Estimates, from a fitted model

Table. ML-estimated cell parameter a [Å].
ReAgI4O2 [P-42_1m, no. 113] = 7.7
CaTi4Ge3O12 [Im-3] = 7.2
LaCoB [P4/nmm, no. 129] = 3.96
Cd0.15Mg0.85CO3 [R-3c, no. 167] = 5.04
Rb2KGaF6 [R-3m, no. 166] = 7.5
RbCoCr4O8 [F-43m] = 8.7
holmium monohydride [Fm-3m, no. 225] = 4.04
DyFe0.72Al2.28 [P6_3/mmc, no. 194] = 7.7